Machine-learning estimates, not calculations

At the surrogate r2SCAN+rVV10 level, I4/m Nb5Se4(110) on Fm-3m Al(100) shows an interface separation energy of 1.3 J/m².
At the surrogate r2SCAN+rVV10 level, Zn(0001) [P6_3/mmc]/CuRhO2(11-20) [R-3m] (remark: this method failed a lab check: work of separation) shows an interface separation energy of 2 J/m².